These calculated values have been blurred a little, so none is exact

- ferroelectric orthorhombic HfO2, O atom at an interstitial site beside Si substituting for Hf: approximate HSE06 (remark: some electrons of Si_Hf–O_i(-4) may be the host's own) Fermi-level-dependent binding energy at the conduction band's bottom 0.33 eV